Values estimated by a neural network for real and hypothetical materials (not simulated directly)

| Crystal | Functional | Remark | ρ [g/cm3] |
|---|---|---|---|
| amorphous Al36Si34Y30 oxynitride with 16% N | ML-r2SCAN+rVV10 | a learned potential made the glass | 3.7 |